formula, method, remark, separation work [J/m^2]
Ir(111) on ZnO(11−20) (wurtzite structure), ML-r²SCAN+rVV10, this method failed a lab check, 1.59